Machine-learning estimates, not calculations

Crystal, Method, Remark, Ideal work of separation [J m-2]
Cmcm NbB(001) on C2/m Ga2O3(100), surrogate r2SCAN+rVV10, this method failed a lab check: work of separation, 1.67
Os (0001)/Li3PO4 (110), surrogate r2SCAN+rVV10, this method failed a lab check: a work of adhesion's change between two substrates, 0.79
C15 NdMg2 (110) on zinc-blende ZnTe (110), surrogate r2SCAN+rVV10, this method failed a lab check: work of separation, 1.47
tetragonal BaTiO3 (100) on cubic K2SiF6 (111), surrogate r2SCAN+rVV10, -, 0.44
Fm-3m TiN(100) on I4/mcm Co2B(110), surrogate r2SCAN+rVV10, -, 2.91
cubic Fe (110) on tetragonal BaNb4O6 (100), surrogate r2SCAN+rVV10, -, 3.49
hexagonal LiPd (10-10) on fcc Al (110), surrogate r2SCAN+rVV10, -, 4.07
Cr (110)/Ni2Si (101), surrogate r2SCAN+rVV10, "this method has passed no lab check, and failed one on pairs that react", 4.33
fcc Ag (100) on tetragonal Mn3Ga (001), surrogate r2SCAN+rVV10, -, 2.59
fcc Au (110) on α-ThSiO4 (110), surrogate r2SCAN+rVV10, this method failed a lab check: work of separation, 0.75
C2221 Y3TaO7(110) on P-3m1 ZrS2(0001), surrogate r2SCAN+rVV10, -, 0.7
C2/m CoGe(100) on R-3c ZnCO3(10-14), surrogate r2SCAN+rVV10, this method failed a lab check: work of separation, 0.49
hexagonal WC (10-10) on cubic PtAl (110), surrogate r2SCAN+rVV10, -, 3.15
tetragonal Ir3Si (101) on CsCl-type YbIn (111), surrogate r2SCAN+rVV10, -, 3.36
tetragonal V5Si3 (101) on monoclinic Nb2O5 (001), surrogate r2SCAN+rVV10, this method failed a lab check: work of separation, 2.3
hexagonal AlB2 (10-11) on tetragonal CdZnTe2 (112) [zincblende (110)], surrogate r2SCAN+rVV10, this method failed a lab check: work of separation, 0.56
hexagonal Sr (0001) on trigonal SrGeTeO6 (11-22), surrogate r2SCAN+rVV10, this method failed a lab check: work of separation, 2.52
rhombohedral ScCl3 (0001) on α-BiNbO4 (010), surrogate r2SCAN+rVV10, -, 0.16
fcc Au (110) on cubic CeO2 (110), surrogate r2SCAN+rVV10, this method failed a lab check: work of separation, 0.95
fcc Al (100) on hexagonal MoS2 (0001), surrogate r2SCAN+rVV10, this method failed a lab check: work of separation, 0.42
P63/mmc Ti(10-10) on Pm-3m NdHg(110), surrogate r2SCAN+rVV10, -, 2.83
hexagonal NdGa2 (0001) on TiO2 (100) [P42/mnm], surrogate r2SCAN+rVV10, this method failed a lab check: work of separation, 1.97
P4/mmm MnPd(001) on Fm-3m Co2FeAl(100), surrogate r2SCAN+rVV10, -, 5.27
cubic FeRh (111) on hexagonal Na3As (0001), surrogate r2SCAN+rVV10, this method failed a lab check: work of separation, 1.55